Surrogate-model predictions

{"compound": "bulk 2H-MoS2", "system": "first-neighbour pair formed by K occupying one Mo site and one Se atom in place of a host S atom", "method": "estimated HSE06", "stabilization energy of the pair in K_Mo(-3) + Se_S(0) → K_Mo–Se_S(-3) [eV]": -0.12}
{"compound": "diamond", "system": "nearest-neighbour configuration of the Cl-on-C substitution and the Ca_C substitutional defect", "method": "ML-HSE06", "pair binding energy at total charge 0 [eV]": 5.29}
{"compound": "wurtzite GaN", "space_group": "P63mc", "system": "Cd_Ga-Zn_Ga complex", "method": "surrogate HSE06", "fixed-charge binding energy for Cd_Ga(0) + Zn_Ga(0) → Cd_Ga–Zn_Ga(0) [eV]": 0.36}
{"compound": "CaF2", "space_group": "Fm-3m", "system": "Ta on Ca's site next to Ti on Ca's site", "method": "surrogate HSE06", "binding energy (positive if they attract) (Ta_Ca(+1) + Ti_Ca(0) → Ta_Ca–Ti_Ca(+1)) [eV]": 0.58}
{"compound": "α-Al2O3", "system": "W_Al substitution beside lithium at an aluminum site", "method": "estimated HSE06", "binding energy of the -2 complex [eV]": 0.18}
{"compound": "h-BN", "space_group": "P63/mmc", "system": "1NN complex of the Na interstitial with a single Sr atom replacing B", "method": "ML-predicted HSE06", "energy released by the reaction Sr_B(-1) + Na_i(+1) → Sr_B–Na_i(0) [eV]": 2.36}
{"compound": "Si", "system": "pair made of a selenium substitutional and the vanadium interstitial", "method": "ML-HSE06", "binding energy (Se_Si⁰ + vanadium_i⁺¹ -> (Se_Si-vanadium_i)⁺¹, positive = bound) [eV]": 1.23}
{"compound": "bixbyite In2O3", "system": "F_O-O_In pair", "method": "surrogate HSE06", "binding energy (positive if they attract) (F_O(+1) + O_In(0) → F_O–O_In(+1)) [eV]": 0.96}
{"compound": "litharge-type SnO", "system": "C replacing a Sn atom next to Ga replacing a Sn atom", "method": "surrogate HSE06", "binding energy associated with C_Sn(0) + Ga_Sn(-1) → C_Sn–Ga_Sn(-1) [eV]": 0.18}
{"compound": "orthorhombic Si2N2O", "system": "Ca_Si-Zn_Si pair", "method": "ML-estimated HSE06", "fixed-charge binding energy for Ca_Si(-1) + Zn_Si(-2) → Ca_Si–Zn_Si(-3) [eV]": -0.72}
{"compound": "baddeleyite (ZrO2)", "system": "Na on the Zr site beside an Al_Zr substitution", "method": "ML-predicted HSE06", "binding energy when E_F lies at the conduction band's bottom [eV]": -0.04}
{"compound": "rutile SnO2", "system": "I_O-Ta_Sn pair", "method": "estimated HSE06", "binding energy with the Fermi level at mid-gap [eV]": -0.29}
{"compound": "beta-Si3N4", "system": "first-neighbour pair formed by the Li interstitial and substitutional Si on the N site", "method": "estimated HSE06", "binding energy (positive if they attract) (Si_N(+1) + Li_i(+1) → Si_N–Li_i(+2)) [eV]": -0.54}
{"compound": "zinc-blende GaAs", "space_group": "F-43m", "system": "complex of C at an As site and an extra, interstitial Ni atom", "method": "estimated HSE06", "binding energy in the neutral charge state [eV]": 0.76}
{"compound": "wurtzite AlN", "system": "nearest-neighbor pair of Cl at a N site and Cd on the Al site", "method": "ML-estimated HSE06", "binding energy with pair and constituents neutral [eV]": 4.97}
{"compound": "tetragonal SrTiO3", "system": "As_Sr-Li_i complex", "method": "ML-predicted HSE06", "fixed-charge binding energy (q = +2) [eV]": 0.34}
{"compound": "alpha-Ge", "system": "Bi on the Ge site next to substitutional O on the Ge sublattice", "method": "ML-HSE06", "binding energy of the complex formed via Bi_Ge(+1) + O_Ge(-1) → Bi_Ge–O_Ge(0) [eV]": 1.42}
{"compound": "wurtzite BeO", "space_group": "P63mc", "system": "Lu_Be substitutional defect adjacent to one N atom in an interstitial position", "method": "surrogate HSE06", "binding energy at E_F = mid-gap [eV]": 1.59}
{"compound": "monoclinic HfO2", "system": "complex of As occupying one Hf site and substitutional Ba on the Hf site at nearest-neighbour separation", "method": "ML-estimated HSE06", "complex binding energy with E_F at the conduction band's bottom [eV]": -0.71}
{"compound": "cubic Y2O3", "space_group": "Ia-3", "system": "interstitial Li adjacent to Si on the Y sublattice", "method": "ML-estimated HSE06", "binding energy associated with Si_Y(+1) + Li_i(+1) → Si_Y–Li_i(+2) [eV]": 0.42}
{"compound": "α-quartz SiO2", "space_group": "P3221", "system": "nearest-neighbour configuration of one F atom in place of a host O atom and one Sr atom in place of a host Si atom", "method": "ML-HSE06", "pair binding energy at total charge +1 [eV]": 2.49}
{"compound": "MgO", "space_group": "Fm-3m", "system": "complex of C replacing an O atom and P on the Mg site", "method": "ML-estimated HSE06", "fixed-charge binding energy (q = +2) [eV]": 3.57}
{"compound": "cubic ZnTe", "system": "single Lu atom replacing Zn in the first coordination shell of C occupying one Zn site", "method": "ML-estimated HSE06", "neutral-state association energy [eV]": 1.05}
{"compound": "sphalerite ZnSe", "system": "P on Zn's site next to interstitial N", "method": "estimated HSE06", "energy gain upon P_Zn(0) + N_i(-1) → P_Zn–N_i(-1) [eV]": 0.81}